Estimates from a network trained on simulations for real and hypothetical materials (not first-principles results):

With ML-DFT (r2SCAN), we obtain for Ba5Y15Sn4 (space group P2_1, No. 4) a plasma frequency of 0.9 eV.